A fitted model's guesses for known or invented materials (not calculations)

Calculations on CuMnInSe3 in Cm with ML-r2SCAN+rVV10 yield a CBM effective mass of 0.145 mₑ.